Surrogate-model predictions

Within ML-estimated HSE06, B on Hf's site next to interstitial N in baddeleyite-type HfO2 is found to have a binding energy for all-neutral constituents of 3.67 eV.